Machine-learning estimates for real and hypothetical materials (not calculations):

ML-r2SCAN+rVV10 gives C₁₀H₁₈FNO₃ [P2₁] a mean electron effective mass of 6.7 electron masses.

ML-r²SCAN gives CaO2 [P2/m] a mean electron effective mass of 1.21 electron masses.